Within ML-HSE06 + spin-orbit coupling, GaAs/AlGaP (Al fraction 0.375) (substrate: GaAs(001)) (remark: this method failed a lab check) is found to have a valence band offset (GaAs relative to Al0.375Ga0.625P) of 0.5 eV. Within ML-HSE06 + spin-orbit coupling, InGaAs (In fraction 0.3125)/AlAsSb (Sb fraction 0.125) (substrate: In0.25Al0.75As(001)) (remark: this method failed a lab check) is found to have a valence band offset (In0.3125Ga0.6875As relative to AlAs0.875Sb0.125) of 0.4 eV. SiGe (Ge fraction 0.71875)/SiGe (Ge fraction 0.78125) (substrate: Si(001)) was studied in ML-HSE06 + spin-orbit coupling (remark: this method failed a lab check), where its valence band offset (Si0.28125Ge0.71875 relative to Si0.21875Ge0.78125) equals -0.1 eV. InGaAs (In fraction 0.375)/ZnSeTe (Te fraction 0.1875) (substrate: GaAs(110)) was studied in ML-HSE06 + spin-orbit coupling (remark: this method failed a lab check), where its valence band offset (In0.375Ga0.625As relative to ZnSe0.8125Te0.1875) equals 0.8 eV. Within ML-HSE06 + spin-orbit coupling, AlAs0.3125P0.6875/Hg0.125Mg0.875S on GaAs(001) (remark: this method failed a lab check) is found to have a valence band offset (AlAs0.3125P0.6875 relative to Hg0.125Mg0.875S) of 1.5 eV. AlSb/In0.9375Al0.0625As0.4375P0.5625 (substrate: In0.125Al0.875Sb(001)) was studied in ML-HSE06 + spin-orbit coupling (remark: this method failed a lab check), where its valence band offset (AlSb relative to In0.9375Al0.0625As0.4375P0.5625) equals 0.2 eV. Within ML-HSE06 + spin-orbit coupling, Al0.8125Ga0.1875As0.6875P0.3125/GaAs (substrate: In0.75Al0.25As(001)) (remark: this method failed a lab check) is found to have a valence band offset (Al0.8125Ga0.1875As0.6875P0.3125 relative to GaAs) of -0.5 eV. In0.375Al0.0625Ga0.5625As/AlGaSb (Al fraction 0.3125) (substrate: GaAs(001)) was studied in ML-HSE06 + spin-orbit coupling (remark: this method failed a lab check), where its valence band offset (In0.375Al0.0625Ga0.5625As relative to Al0.3125Ga0.6875Sb) equals -0.9 eV. InP/In0.3125Al0.6875As0.875Sb0.125 on GaAs(001) was studied in ML-HSE06 + spin-orbit coupling (remark: this method failed a lab check), where its valence band offset (InP relative to In0.3125Al0.6875As0.875Sb0.125) equals -0.3 eV. Within ML-HSE06 + spin-orbit coupling, ZnMgS (Zn fraction 0.0625)/InAlP (In fraction 0.1875) (substrate: GaAs(110)) (remark: this method failed a lab check) is found to have a valence band offset (Zn0.0625Mg0.9375S relative to In0.1875Al0.8125P) of -1.8 eV. InAsP (P fraction 0.5)/GaAsSb (Sb fraction 0.875) (substrate: In0.375Al0.625As(001)) was studied in ML-HSE06 + spin-orbit coupling (remark: this method failed a lab check), where its valence band offset (InAs0.5P0.5 relative to GaAs0.125Sb0.875) equals -0.9 eV. Within ML-HSE06 + spin-orbit coupling, Si0.125Ge0.875/GaP0.3125Sb0.6875 on GaAs(110) (remark: this method failed a lab check) is found to have a valence band offset (Si0.125Ge0.875 relative to GaP0.3125Sb0.6875) of -0.2 eV. Within ML-HSE06 + spin-orbit coupling, Si0.125Ge0.875/InP on In0.5625Al0.4375As(001) (remark: this method failed a lab check) is found to have a valence band offset (Si0.125Ge0.875 relative to InP) of 1.0 eV. Within ML-HSE06 + spin-orbit coupling, AlGaP (Al fraction 0.8125)/ZnS (substrate: Si(110)) (remark: this method failed a lab check) is found to have a valence band offset (Al0.8125Ga0.1875P relative to ZnS) of 0.8 eV. Within ML-HSE06 + spin-orbit coupling, InAlAs (In fraction 0.8125)/InAsP (P fraction 0.1875) (substrate: GaSb(110)) (remark: this method failed a lab check) is found to have a valence band offset (In0.8125Al0.1875As relative to InAs0.8125P0.1875) of 0.0 eV. Within ML-HSE06 + spin-orbit coupling, Ge/In0.0625Al0.625Ga0.3125As (substrate: Si(110)) (remark: this method failed a lab check) is found to have a valence band offset (Ge relative to In0.0625Al0.625Ga0.3125As) of 1.0 eV.